Approximate values from a learned model for possibly hypothetical materials.

With ML-HSE06 hybrid DFT, we obtain for the (001) surface plane of monoclinic Cr2CaO4 [P2_1/m] (from the bulk band edges) an ionisation energy of 3.7 eV. With ML-r2SCAN meta-GGA, we obtain for the interface between Tc3Sc and a-HfO2, with 4.5 interfacial O atoms per nm² (remark: a learned potential made the glass; this method failed a lab check) an effective work function of 3.9 eV. With ML-RPBE, we obtain for the (0001) surface plane of trigonal Ge5As6 [P-3m1] an E_ads of COOH (RPBE) of 0.8 eV. Calculations on Te at the S position in trigonal PtS2 [P-3m1] (defect formation energy minimized over growth conditions) with ML-r2SCAN+rVV10 with HSE06 band edges (remark: further charges may be stable) yield an energy of defect formation with the Fermi level at the gap centre of 0.3 eV. Calculations on P on Ga's site in GaP [F-43m] with ML-DD-RSH-CAM (remark: further charges may be stable) yield a (0/-1) level relative to the valence band maximum of 2.0 eV. Calculations on amorphous Sn-Zn-In-O (cation ratio Sn:Zn:In = 81:11:8) with ML-r2SCAN+rVV10 (remark: a learned potential made the glass) yield an E of 125 GPa. With ML-r2SCAN meta-GGA, we obtain for Co–Ti–Ta–Zr glass (73 at.% Co, 16 at.% Ti, 7 at.% Ta and 4 at.% Zr) (remark: a learned potential made the glass; the modulus is about 15% above a fully relaxed glass's) an E of 147 GPa. Calculations on Ti–Nb–W–B glass (55 at.% Ti, 20 at.% Nb, 11 at.% W and 14 at.% B) with ML-r2SCAN meta-GGA (remark: a learned potential made the glass; the modulus is about 15% above a fully relaxed glass's) yield an E of 119 GPa. Calculations on Hg5Ge5Te4S4 [Pmmn] with ML-r2SCAN+rVV10 yield a plasma energy of 1.1 eV. Calculations on the hexagonal Mg (0001)/orthorhombic PbBr2 (100) interface, coincidence cell 3 with ML-r2SCAN+rVV10 with HSE06 band edges (remark: this method failed a lab check) yield an n-type barrier height of 0.7 eV. Calculations on Sc and Ta on each other's sites in Mg2ScTaN4 [P2/m] (charge: 0) with ML-r2SCAN meta-GGA yield a close anti-site pair energy of 0.0 eV. With ML-r2SCAN meta-GGA, we obtain for Ni2Ag7Bi4Te8 [R-3m] an intrinsic resistivity at 300 K of 75 μΩ·cm. With ML-r2SCAN meta-GGA, we obtain for β-Al9Mn3Si a plasma energy of 3.0 eV. With an ML model of the study of a defect (r2SCAN, against HSE06's band edges), we obtain for interstitial Co in monoclinic Ti5BaO11 [P2_1/c] (remark: further charges may be stable) a formation energy of the defect with the Fermi level at mid-gap, under growth conditions that favour it of -1.4 eV. Calculations on triclinic KCO2F [P-1] with ML-r2SCAN meta-GGA yield an estimated band-gap energy of 5.9 eV. Calculations on orthorhombic SnInAgSe4 [Imma] with ML-r2SCAN meta-GGA yield an electron effective mass of 0.11 m₀.